Approximate values from a learned model for real and hypothetical materials (not simulated directly)

C16H12CdO5 (P2/c), (H_C + C_H) defect complex, charge: 0
functional: ML-r2SCAN
close anti-site pair energy: 0.81 eV

HfCu2Al2 (P-3m1)
functional: ML-r2SCAN
bulk resistivity at room temperature: 13.7 micro-ohm cm

SIr2InB (P4/mmm)
functional: ML-r2SCAN
unscreened plasma frequency: 3.82 eV

MgZnS2 (Cm)
functional: ML-HSE06
predicted E_gap: 3.84 eV